amorphous (ZrO$_{2}$)$_{0.83}$(Al$_{2}$O$_{3}$)$_{0.064}$(BaO)$_{0.106}$ | ML-r²SCAN+rVV10 (remark: a learned potential made the glass) | density 5.2 g/cm³
Ca$_{12}$Cr$_{7}$Fe$_{21}$Ag$_{16}$ (space group No. 12) | ML-r2SCAN | predicted band gap 0.0 eV
Ag2La2NdSi4 (space group I4/mmm, no. 139) | ML-r2SCAN | formation energy -0.6 eV per atom
Li$_{2}$TcO$_{2}$ (space group No. 12) | ML-HSE06 | predicted band gap 0.8 eV